Values estimated by a neural network for known or invented materials

Calculations on Au7In3Mg6NiSr2 (space group P4/mbm) with ML-DFT-r2SCAN yield an interband ε2 (1.5 eV) of 22.9.
With ML-DFT-r2SCAN, we obtain for the iron cobalt boride Fe4CoB3 (space group R-3m) an absorption of a small sphere in water (400 to 700 nm) of 15.7 μm²/μm³.
With ML-r2SCAN+U+rVV10, we obtain for F8GeIn2Zr (space group P-1) an estimated least direct gap of 2.71 eV.
With ML-DFT-r2SCAN, we obtain for the calcium silver fluoride CaAg6F8 (space group R-3) an electron mass (along c) of 0.57 m_e.
With ML-r2SCAN+rVV10 shifted to the HSE06 gap, we obtain for As2Cl3Hg3Tl (space group Pbcm) an onset of direct absorption at 10 per μm of 2.95 eV.
Calculations on glassy P0.54Si0.32Ba0.14Ox with ML-r2SCAN with HSE06's shift (remark: a learned potential made the glass; this method failed a lab check) yield a refractive index at 633 nm of 1.540.
With ML-r2SCAN+rVV10, we obtain for the rubidium zirconium tin sulfide Rb4ZrSn3S8 (space group C2/c) an estimated least direct gap of 1.60 eV.
With ML-DFT-r2SCAN, we obtain for B6C2Mn4Mo2Ti (space group P42/mmc) an interband ε2 (1 eV) of 43.6.
With ML-DFT-r2SCAN, we obtain for intermetallic Ba2GaRu6Au13 (space group I4/mmm) a permittivity at 633 nm (ε1) of -3.4.
With ML-r2SCAN+U, we obtain for neutral v(F) in ordered Cs2K0.5Na0.5FeF6 (space group R-3m) (F-rich) a change of net moment of 1.01 μB.
With ML-DFT-r2SCAN, we obtain for B2BeO6Sn (space group R-3) a mean longitudinal polar phonon of 85.9 meV.
Calculations on intermetallic LaY4Al5 (space group P4/mmm) with ML-DFT-r2SCAN yield a cohesive energy of 4.25 eV/atom.
With ML-DFT-r2SCAN, we obtain for intermetallic LiNi2Ga2 (space group P63/mmc) a longitudinal sound speed of 5.14 km/s.
With ML-DFT-r2SCAN, we obtain for intermetallic CaRu3Al9 (space group C2/m) an elastic constant (C11) of 238 GPa.
With ML-DFT-r2SCAN, we obtain for YWN3 (space group Cmcm) (at 300 K) a median lifetime (heat carriers) of 17.4 ps.
Calculations on O7Si2Tl6 (space group P-3) with ML-DD-r2SCANH with spin-orbit coupling yield an excess of the least direct gap over the band gap by DD-r2SCANH of 0.122 eV.